Estimated by a model fitted to DFT

1. InGaZnO4 in P2/m, Mg at a site normally held by In next to the N_i defect, an ordered alloy: ML-predicted HSE06 binding energy (positive if they attract) (Fermi level at mid-gap) 1.17 eV
2. ferroelectric orthorhombic HfO2, S at a site normally held by O paired with Mg occupying one Hf site at nearest-neighbour distance: surrogate HSE06 pair binding energy (Mg_Hf(-2) + S_O(+4) → Mg_Hf–S_O(+2)) 3.27 eV
3. sinoite (Si2N2O), S at a site normally held by O and an interstitial Co atom on neighbouring sites: ML-predicted HSE06 complex binding energy with E_F at the conduction band's bottom 0.2 eV
4. zinc-blende ZnS, Re_Zn-Ti_Zn pair: ML-predicted HSE06 fixed-charge binding energy for Re_Zn(+1) + Ti_Zn(0) → Re_Zn–Ti_Zn(+1) 0.35 eV
5. cubic Sc2O3 in Ia-3, extra Li atom between lattice sites and Cr at an interstitial site side by side: surrogate HSE06 binding energy for E_F pinned at the conduction band's bottom 0.53 eV
6. wurtzite AlN in P63mc, Mn_Al-Sc_Al complex: surrogate HSE06 defect-pair binding energy for Mn_Al(+1) + Sc_Al(0) → Mn_Al–Sc_Al(+1) 0.1 eV
7. ceria (CeO2), nearest-neighbor pair of Si on the Ce site and Se on the O site: ML-HSE06 binding energy (positive if they attract) (Se_O(0) + Si_Ce(0) → Se_O–Si_Ce(0)) 1.23 eV
8. α-quartz SiO2, Al on Si's site next to interstitial O: ML-estimated HSE06 neutral-state association energy 1.67 eV